Q: What does ML-r2SCAN give for amorphous SiO2/HfO2 with an oxide layer of 50% La and 50% Nb, at 10.9×10¹⁴ cations/cm² (remark: a learned potential made the glass; this method failed a lab check; the HfO2 is largely crystalline)?
A: The Vth change is -0.374 V.